Se0.72Sb0.16Si0.12 glass / an ML model of a learned potential / mass density ρm 4.27 g/cm^3
amorphous Ti63Ba37 oxide / ML-r2SCAN with HSE06's shift (remark: a learned potential made the glass; this method failed a lab check) / predicted Tauc band gap 4.51 eV
La2Cu3In (Fmmm, #69) / ML-r²SCAN / ħω_p 3.42 eV
ordered Zn0.25Mg0.75O (Pm-3n, #223), (211) face / ML-r2SCAN+U+rVV10 / ionization potential (IP) 5.13 eV